crystal & symmetry & case & method & remark & result \\
\hline
TiPt8 on ZnO(000-1) & - & - & ML-DFT-r2SCAN & - & γ_int 0.91 J/m^2 \\
junction between SrxCa1−xTiO3 (x = 0.5) and LaAlxY1−xO3 (x = 0.5), (001) orientation, at the in-plane lattice constant of PbSnO3 & - & - & an ML model of a dielectric-dependent hybrid + spin-orbit coupling & this method failed a lab check & barrier height for electrons going from the first layer to the second layer 2.88 eV \\
InGaAs2 channel with an amorphous Y0.9Si0.1O1.55 dielectric & - & - & ML-r2SCAN with hybrid band edges & a learned potential made the glass; this method failed a lab check & conduction-band offset ΔE_c (insulator minus the semiconductor) 2.80 eV \\
K18FeCo2Br24 & Fdd2 & - & ML-r2SCAN and r2SCAN+rVV10 & - & electronic contribution to the dielectric constant 2.66 \\
MgIn2O4 & P4122 & - & ML-DFT-r2SCAN & - & ε_s 9.8 \\
Hf11N12 & P-1 & - & an ML model of the bands' velocities (r2SCAN, with PBEsol's spin-orbit correction) & - & unscreened plasma frequency ω_p from the r²SCAN functional 4.99 eV \\
Bi & R-3m & Te as a dilute alloying solute & ML-r2SCAN+rVV10 & - & impurity solution energy relative to its pure element -0.10 eV \\
Sb & R-3m & dilute In solute & ML-r2SCAN+rVV10 & - & impurity solution energy relative to its pure element 0.12 eV \\
LiBaTeF & P4/nmm & (001) facet & ML-BEEF-vdW, on RPBE's structures & - & adsorption energy ΔE_H calculated with the BEEF-vdW functional 1.62 eV \\
YAgHfSe4 & Imma & (112) facet, from the bulk band edges & ML-DFT-HSE06 & - & VBM depth below vacuum 5.68 eV \\
PbI2 monolayer/Zn(0001) interface & - & - & ML-r2SCAN+rVV10 & - & ideal work of separation (unrelaxed) 0.26 J/m^2 \\
Cu2WS4 & I-42m & Nb on W's site & ML-DFT-HSE06 & further charges may be stable & (0/-) level relative to the valence band maximum 0.50 eV \\
KYHP3O10 & P-1 & - & ML-DFT-r2SCAN & without LO-TO splitting & ω_max(Γ) 2659 cm^-1 \\
O4PdPt3Si4 & P-6m2 & - & ML-DFT-r2SCAN & - & bulk modulus 169 GPa \\
Cu2ZnSnSe2S2 & C2 & H interstitial (H_{i}) & an ML model of the study of a defect (r2SCAN, against HSE06's band edges) & further charges may be stable & defect formation energy (DFE) with E_F at the center of the band gap, under defect-favoring growth conditions 1.45 eV \\
amorphous SiO2/HfO2 with an oxide layer of 75% Ge and 25% Nb & - & - & ML-DFT-r2SCAN & a learned potential made the glass; this method failed a lab check; the HfO2 is largely crystalline & threshold voltage shift -0.105 V \\